Properties predicted by machine learning for known or invented materials (not simulated directly).

compound & theory & remark & ideal work of separation (W$_{sep}$) [J/m2] \\
\hline
Fddd RuAl$_{2}$ (101) with a P6$_{4}$22 tantalum disilicide (0001) overlayer & ML-r2SCAN+rVV10 & this method failed a lab check & 3.70 \\
Ia-3 Gd2O3(110) on R-3c Al2O3(01-12) & ML-r2SCAN+rVV10 & this method failed a lab check & 1.87 \\
P6$_{3}$/mmc molybdenum diselenide (0001) with a C2/c niobium pentoxide (111) overlayer & ML-r2SCAN+rVV10 & this method failed a lab check & 0.34 \\
Pm$\bar{3}$m ErMg (110) with an Im$\bar{3}$m lithium (110) overlayer & ML-r2SCAN+rVV10 & this method failed a lab check & 1.42 \\
P$\bar{3}$m1 BaMg$_{2}$As$_{2}$ (0001) with a Pm$\bar{3}$m LaPb$_{3}$ (110) overlayer & ML-r2SCAN+rVV10 & this method failed a lab check & 0.93 \\
I4/mmm VNi3(101) on P41212 SiO2(001) & ML-r2SCAN+rVV10 & this method failed a lab check & 2.94 \\
I$\bar{4}$2d magnesium silicon arsenide (110) with a Cmc2$_{1}$ strontium bismuth tantalate (100) overlayer & ML-r2SCAN+rVV10 & this method failed a lab check & 1.73 \\
I-42d MgGeP2(001) on P4/nmm LaOBr(001) & ML-r2SCAN+rVV10 & this method failed a lab check & 0.32 \\
Pm-3m ZrIr3(110) on P4/mmm K2PtCl4(001) & ML-r2SCAN+rVV10 & this method failed a lab check & 1.00 \\
Pm$\bar{3}$m barium stannate (110) with a P4$_{2}$/nmc zirconia (100) overlayer & ML-r2SCAN+rVV10 & this method failed a lab check & 1.84 \\
C2/m HgCdO$_{2}$ (11$\bar{1}$) with a P3$_{1}$21 barium zincate (10$\bar{1}$0) overlayer & ML-r2SCAN+rVV10 & this method failed a lab check & 1.23 \\
P6$_{3}$/m silicon nitride (10$\bar{1}$0) with an I4$_{1}$/amd titanium dioxide (101) overlayer & ML-r2SCAN+rVV10 & this method failed a lab check & 1.95 \\
Fm-3m KBr(110) on P4mm BaTiO3(100) & ML-r2SCAN+rVV10 & this method failed a lab check & 0.52 \\
P6$_{3}$mc cadmium selenide (10$\bar{1}$0) with a Cmcm indium phosphate (001) overlayer & ML-r2SCAN+rVV10 & this method failed a lab check & 0.88 \\
P41212 TeO2(110) on Imma SiB3(110) & ML-r2SCAN+rVV10 & this method failed a lab check & 2.63 \\
P2/c magnesium tungstate (010) with a P4/nmm thulium oxyiodide (001) overlayer & ML-r2SCAN+rVV10 & this method failed a lab check & 0.31 \\
I4$_{1}$/amd terbium arsenate (100) with a Cmcm dysprosium chloride (001) overlayer & ML-r2SCAN+rVV10 & this method failed a lab check & 0.55 \\
F$\bar{4}$3m SiGe (110) with a R$\bar{3}$m sodium lutetium sulfide (0001) overlayer & ML-r2SCAN+rVV10 & this method failed a lab check & 0.34 \\
Fd$\bar{3}$m cobalt aluminate (110) with a P6$_{3}$/mmc lanthanum (0001) overlayer & ML-r2SCAN+rVV10 & this method failed a lab check & 2.33 \\
Fd$\bar{3}$m zinc gallate (110) with a F$\bar{4}$3m ScAuSn (100) overlayer & ML-r2SCAN+rVV10 & this method failed a lab check & 1.85 \\
I4/mmm Sr$_{3}$Ti$_{2}$O$_{7}$ (001) with an Im$\bar{3}$m niobium (111) overlayer & ML-r2SCAN+rVV10 & this method failed a lab check & 1.62 \\
Cmmm Nb$_{5}$B$_{6}$ (010) with a Pm$\bar{3}$m thallium bromide (110) overlayer & ML-r2SCAN+rVV10 & this method failed a lab check & 1.78 \\
Cmcm indium phosphate (011) with a Pm$\bar{3}$m YZn (100) overlayer & ML-r2SCAN+rVV10 & this method failed a lab check & 3.22 \\
R3m molybdenum disulfide (0001) with a Pm$\bar{3}$m YMg (111) overlayer & ML-r2SCAN+rVV10 & this method failed a lab check & 1.51 \\
Cmcm zirconium disilicide (010) with an I$\bar{4}$2d magnesium germanium arsenide (110) overlayer & ML-r2SCAN+rVV10 & this method failed a lab check & 2.08 \\
Fm$\bar{3}$m sodium fluoride (100) with a C2/m tantalum diarsenide (100) overlayer & ML-r2SCAN+rVV10 & this method failed a lab check & 0.38 \\
R$\bar{3}$c indium fluoride (0001) with an Im$\bar{3}$m tungsten (100) overlayer & ML-r2SCAN+rVV10 & this method failed a lab check & 2.19 \\
Pm-3m LaPd3(111) on Cmcm ZrGe2(021) & ML-r2SCAN+rVV10 & this method failed a lab check & 2.45 \\
Fm$\bar{3}$m copper (100) with a P4$_{2}$/nmc mercuric iodide (001) overlayer & ML-r2SCAN+rVV10 & this method failed a lab check & 0.99 \\
C2/m alumina (100) with a Fm$\bar{3}$m titanium nitride (100) overlayer & ML-r2SCAN+rVV10 & this method failed a lab check & 1.19 \\
F$\bar{4}$3m aluminum antimonide (110) with a P2/c magnesium tungstate (110) overlayer & ML-r2SCAN+rVV10 & this method failed a lab check & 0.63 \\
Pnma nickel monosilicide (111) with a R$\bar{3}$m PtCoO$_{2}$ (01$\bar{1}$2) overlayer & ML-r2SCAN+rVV10 & this method failed a lab check & 2.61 \\